| Formula | Space group | Method | Elastic constant (C13) [GPa] |
|---|---|---|---|
| Tl₂Se₃ (thallium selenide) | Cc | ML-r²SCAN+rVV10 and r²SCAN | 16 |
| CsRhP₂S₇ | C2 | ML-r²SCAN+rVV10 | 9 |
| La2TeSeS | R-3m | ML-r²SCAN+rVV10 | 35 |
| HgNiF₄ (mercury nickel fluoride) | P2₁/c | ML-r²SCAN+U | 77 |
| AgCuZrS₃ (silver copper zirconium sulfide) | Cmcm | ML-r²SCAN+rVV10 and r²SCAN | 36 |
| CdZrN2 | I41/amd | ML-DFT (r2SCAN) | 130 |
| Sb6P2Te3Se | C2/m | ML-r²SCAN+rVV10 | 23 |
| Ta4O3F9 | P1 | ML-r²SCAN+U | 33 |
| Au₅ZnSb (gold zinc antimonide) | P4/mmm | ML-DFT (r2SCAN) | 107 |
| Sc2GaSi2 | C2/m | ML-DFT (r2SCAN) | 52 |
| La2GaSn2 | C2/m | ML-DFT (r2SCAN) | 30 |
| Bi₉In₃O₂ (bismuth indium oxide) | P3̄m1 | ML-DFT (r2SCAN) | 29 |